Estimates, from a fitted model

For each compound: ML-estimated band gap [eV]; ML-estimated thermal conductivity k [W/(m K)]; ML-estimated modulus of compression [GPa]
Y0.96Gd0.04I3 3.5 0.84 13.7
Rb2TeBr2.95Cl3.05 2.1 0.474 15.6
AgSmO2 3.4 4.83 106
CuTiGeS4 0.69 1.08 70
Sn0.1Eu0.9O 1.2 1.77 101
Li2MnO6Se2 4.1 1.67 50
Fm-3m RbSbO2 2.9 1.48 25.8
CdS0.1Te0.9 1.4 2.13 43.3